Calculated results with some random noise added

| crystal | symmetry | system | functional | remark | result |
|---|---|---|---|---|---|
| monoclinic HfO2 | - | vacancy on the O sublattice as a nearest neighbour of the C-on-O substitution | approximate HSE06 | C_O–v_O(+8) may not be converged; the host may rearrange around C_O(+6); C_O(+6) may not be converged | pair binding energy at total charge +8 -2.43 eV |
| monoclinic ZrO2 | P21/c | N on O's site next to Ti on Zr's site | approximate HSE06 | - | E_B (neutral) 0.39 eV |
| Hf0.5Zr0.5O2 in hafnia's polar orthorhombic form, with Hf and Zr in alternate (001) planes | - | complex of F at an O site and Y replacing a Zr atom | approximate HSE06 | - | 0/-2 thermodynamic level (from VBM) 5.31 eV |
| Al2O3 | - | interstitial N atom in the -1 charge state, θ-phase | approximate HSE06 | - | rate-limiting migration barrier (along [0 1 0]) 1.33 eV |